Estimates, from a fitted model

# ML-estimated second-order elastic constant C11 [GPa]; ML-estimated thermal conductivity κ [W/(m K)]; ML-estimated tensile modulus [GPa]; ML-estimated volume per atom [Å³]
Al0.55Sc0.45N (aluminum scandium nitride) | 313 12.2 261 11.2
Tl-Zn compound TlZn2 | 67 32.9 31.1 19.7
Sb3.168P0.132Tl | 48.1 1.36 31.6 31
DyAlS3 (dysprosium aluminum sulfide) | 111 1.38 92 20
Li6ZnCl8 (lithium zinc chloride) | 42.9 1.30 41.6 18.3
Pt0.3O0.7 (Fm-3m) | 337 35.4 215 10.8
Ga-Sc-W compound Ga3Sc5W | 167 2.56 144 19.6
O3Ge | 90 7.1 64 14.0
K3Na6CdCl11 | 38.6 1.22 27.4 26
K2Sr3Cl5F11 | 40.0 0.98 28.9 18.8
SrPr4Te3O7 | 149 1.57 99 19.5
Cd-Mg compound Cd2Mg | 75 62 55 21
Cr0.3W0.7 (Im-3m) | 492 95 362 14.7
TlHgF3 (thallium mercury fluoride) | 80 0.75 34.2 17.6
Fe0.16Ni0.84 | 249 108 220 11.1
Fe1.91Rh0.09P (iron rhodium phosphide) | 278 3.26 221 11.4